Estimates for ideal, clean interfaces

{"compound": "orthorhombic AlGaN2(100) [wurtzite (11-20)]/orthorhombic RbO(011)", "method": "ML-predicted r2SCAN+rVV10", "interface separation energy [J/m²]": 0.51}
{"compound": "cubic MgPd(110)/cubic LiTl(100)", "method": "ML-predicted r2SCAN+rVV10", "interface separation energy [J/m²]": 1.58}
{"compound": "hexagonal Pt2B(0001)/hexagonal VB2(10-11)", "method": "ML-predicted r2SCAN+rVV10", "interface separation energy [J/m²]": 3.61}
{"compound": "orthorhombic LaRh(010)/rhombohedral Ba2NF(0001)", "method": "ML-predicted r2SCAN+rVV10", "remark": "this method failed a lab check: work of separation", "interface separation energy [J/m²]": 0.8}
{"compound": "cubic CoAl(110)/monoclinic HfTe3(001)", "method": "ML-predicted r2SCAN+rVV10", "interface separation energy [J/m²]": 1.77}
{"compound": "orthorhombic Pd2B(010)/tetragonal Ti2N(110)", "method": "ML-predicted r2SCAN+rVV10", "interface separation energy [J/m²]": 4.41}
{"compound": "orthorhombic BaAg2(112)/cubic Cu(110)", "method": "ML-predicted r2SCAN+rVV10", "interface separation energy [J/m²]": 2.09}
{"compound": "hexagonal AuSn(10-10)/orthorhombic Bi2MoO6(110)", "method": "ML-predicted r2SCAN+rVV10", "remark": "this method failed a lab check: work of separation", "interface separation energy [J/m²]": 0.66}
{"compound": "CuPd(110)–SrO-terminated SrTiO3(001) (cubic perovskite type) interface", "method": "ML-predicted r2SCAN+rVV10", "remark": "this method failed a lab check: a work of adhesion's change between two substrates", "work of interfacial separation per unit area [J/m²]": 1.04}
{"compound": "tetragonal MgGeP2(100)/monoclinic ScAl3N4(010) [wurtzite (11-20)]", "method": "ML-predicted r2SCAN+rVV10", "interface separation energy [J/m²]": 1.56}
{"compound": "Fm-3m Rb2PtCl6(100) on Immm Na2PtO2(010)", "method": "ML-predicted r2SCAN+rVV10", "interface separation energy [J/m²]": 0.78}
{"compound": "Fd-3m C(110) on P63mc GaN(11-20)", "method": "ML-predicted r2SCAN+rVV10", "interface separation energy [J/m²]": 2.44}
{"compound": "hexagonal YCu5(10-10)/cubic Ge(100)", "method": "ML-predicted r2SCAN+rVV10", "remark": "this method failed a lab check: work of separation", "interface separation energy [J/m²]": 2.64}
{"compound": "monoclinic Nb6C5(11-1)/tetragonal Co2B(211)", "method": "ML-predicted r2SCAN+rVV10", "interface separation energy [J/m²]": 3.41}
{"compound": "rhombohedral Sb(0001)/orthorhombic HfSi2(001)", "method": "ML-predicted r2SCAN+rVV10", "interface separation energy [J/m²]": 0.77}
{"compound": "Sc(0001)–ScB2(10−11) (aluminium diboride type) interface", "method": "ML-predicted r2SCAN+rVV10", "remark": "this method has passed no lab check, and failed one on pairs that react", "work of interfacial separation per unit area [J/m²]": 3.09}
{"compound": "P4/mmm MnIr(112) on P21/c Pt5Se4(001)", "method": "ML-predicted r2SCAN+rVV10", "interface separation energy [J/m²]": 2.51}
{"compound": "cubic VTc(110)/trigonal BaMg2As2(10-11)", "method": "ML-predicted r2SCAN+rVV10", "remark": "this method failed a lab check: work of separation", "interface separation energy [J/m²]": 1.54}
{"compound": "cubic CdTe(100)/tetragonal LaSF(001)", "method": "ML-predicted r2SCAN+rVV10", "interface separation energy [J/m²]": 0.34}
{"compound": "P4/mmm CoPt(001) on Fd-3m YIr2(111)", "method": "ML-predicted r2SCAN+rVV10", "interface separation energy [J/m²]": 3.86}
{"compound": "cubic Ag(110)/tetragonal Ta2Si(211)", "method": "ML-predicted r2SCAN+rVV10", "interface separation energy [J/m²]": 2.59}
{"compound": "P-1 HfZrO4(001) [baddeleyite (001)] on P63mc CdSe(10-10)", "method": "ML-predicted r2SCAN+rVV10", "interface separation energy [J/m²]": 0.53}
{"compound": "cubic AlAs(100)/tetragonal PbClF(001)", "method": "ML-predicted r2SCAN+rVV10", "interface separation energy [J/m²]": 0.74}
{"compound": "cubic Pb(111)/tetragonal BaZrN2(001)", "method": "ML-predicted r2SCAN+rVV10", "remark": "this method failed a lab check: work of separation", "interface separation energy [J/m²]": 0.73}
{"compound": "hexagonal C(0001)/hexagonal NiSb(10-10)", "method": "ML-predicted r2SCAN+rVV10", "interface separation energy [J/m²]": 0.33}
{"compound": "C2/m SrBi2O4(100) on F-43m AlSb(110)", "method": "ML-predicted r2SCAN+rVV10", "interface separation energy [J/m²]": 0.89}
{"compound": "hexagonal CaAgP(0001)/cubic Rb2TeCl6(111)", "method": "ML-predicted r2SCAN+rVV10", "interface separation energy [J/m²]": 0.84}
{"compound": "Ce(001) on ZrO2(−111) (baddeleyite structure)", "method": "ML-predicted r2SCAN+rVV10", "remark": "this method failed a lab check: a work of adhesion's change between two substrates", "work of interfacial separation per unit area [J/m²]": 1.72}
{"compound": "trigonal Ti2O(01-11)/trigonal Cs2PtC2(11-20)", "method": "ML-predicted r2SCAN+rVV10", "remark": "this method failed a lab check: work of separation", "interface separation energy [J/m²]": 1.12}
{"compound": "P42/nmc HfO2(100) on P2/c ScNbO4(010)", "method": "ML-predicted r2SCAN+rVV10", "interface separation energy [J/m²]": 1.65}
{"compound": "cubic CoGa(111)/cubic VRh3(111)", "method": "ML-predicted r2SCAN+rVV10", "interface separation energy [J/m²]": 4.39}
{"compound": "tetragonal YSi2(001)/cubic ZrIr3(100)", "method": "ML-predicted r2SCAN+rVV10", "interface separation energy [J/m²]": 6.81}